README: all listed values are machine-learned estimates of what the stated method would give and should not be cited as calculations or measurements. Some random noise has been added.

Checked the ML-estimated DFT-HSE06 binding energy of the complex (neutral defects, isolated defects minus complex) for the fluorine–zinc complex (F(Si)–Zn(i)) in diamond cubic silicon (Fd-3m) and got 3.7 eV.
For an interface between osmium (hcp) and silicon(110) containing interstitial niobium (remark: an idealized interface), ML-estimated DFT-r2SCAN gives the dopant segregation energy (best interface site relative to the semiconductor interior, negative if the interface is preferred) as about -1.74 eV.
[ML-estimated DFT-HSE06] The binding energy (positive if they attract) (between neutral defects) for the Re_Si–Sc_i pair in zinc blende SiGe (F-43m, #216, compositionally ordered alloy) is 2.0 eV.
In the case of the sodium(110)/CrB-structured tantalum monoboride (111) interface after the addition of hydrogen impurities at 8.2e14 cm⁻² (remark: this method has passed no lab check, and failed one on pairs that react), the work of separation (relaxed separated slabs minus the joined interface, per unit area, with the impurity on its preferred side) from ML-estimated r2SCAN+rVV10 is 1.3 J/m^2.
Applied to the Ta0.6Si0.4O2.3/silicon(001) interface with interstitial zinc (remark: an idealized interface; a learned potential made the glass), ML-estimated DFT-r2SCAN gives the bulk-to-interface segregation energy as -1.02 eV.
Method: ML-estimated DFT-HSE06; property: binding energy Eb for neutral pair from neutral constituents (energy released on pairing); structure: a pair made of silver substituting for germanium and manganese substituting for silicon in zincblende Si0.5Ge0.5 (ordered mixed crystal); value: 0.30 eV.
The binding energy (positive if they attract) (between neutral defects) that ML-estimated DFT-HSE06 assigns to the In_Si–Feᵢ pair in zincblende SiGe (ordered alloy structure) is about 1.5 eV.
The predicted binding energy (positive if they attract) (between neutral defects) for a pair made of a C atom occupying a Ga lattice site and a Sb atom occupying an O lattice site (CGa–SbO) in beta-Ga2O3 (No. 12), using ML-estimated DFT-HSE06, is about 2.5 eV.
Using ML-estimated DFT-HSE06, we find that the binding energy of the complex (positive means attraction) for neutral defects for beryllium substituting for zirconium paired with a carbon interstitial in zircon (ZrSiO₄) is 5.28 eV.
The short answer is that the ML-estimated DFT-HSE06 binding energy E_b for neutral defects (energy cost of separating the pair) for an O–Cr defect pair (O_Si–Crᵢ) in elemental silicon-I is 1.76 eV.
In this work, the binding energy (positive if they attract) (between neutral defects) for the carbon-scandium pair (C_i–Sc_i) in cubic diamond (C) at the ML-estimated DFT-HSE06 level is about 4.85 eV.
Turning to the F_O–Pt_Al complex in corundum (aluminum(III) oxide), the ML-estimated DFT-HSE06 pair binding energy (energy cost of separating the pair) for neutral defects amounts to 1.54 eV.
The short answer is that the ML-estimated DFT-HSE06 association energy for neutral defects (isolated defects minus complex) for the niobium-manganese pair (NbB–MnB) in BN (F-43m, no. 216) is about 0.59 eV.
For the Co-vacancy pair (Co_Ge–V_Ge) in zinc-blende SiGe (compositionally ordered alloy), we find the ML-estimated DFT-HSE06 pairing energy (positive if bound) for neutral pair from neutral constituents to be about 0.1 eV.
The ML-estimated DFT-r2SCAN number for the segregation energy per dopant atom of the Mn_i defect at the europium disilicide (ThSi2 type)/silicon(001) interface (remark: an idealized interface) is -2.7 eV.
With the ML-estimated DFT-r2SCAN functional, the relaxed work of separation for an overlayer of palladium(111) on rock salt-structured barium oxide (001) with 7.5e14 nitrogen atoms per square centimetre at the buried interface (remark: not checked against measurements) works out to about 0.6 J/m^2.
In this work, the work of separation after relaxation for the interface between ruthenium aluminide (110) and rock salt-structured vanadium carbide (110) containing 5.5 atoms of boron per square nanometre (remark: not checked against measurements) at the ML-estimated DFT-r2SCAN level is 3.18 J/m^2.
For the rhodium(111)/β-NaFeO2-structured lithium gallate (010) interface after the addition of chlorine at 1/2 monolayer coverage (remark: this method failed a lab check: a work of adhesion's change between two substrates), ML-estimated r2SCAN+rVV10 gives the impurity-modified work of separation as 0.40 J/m^2.
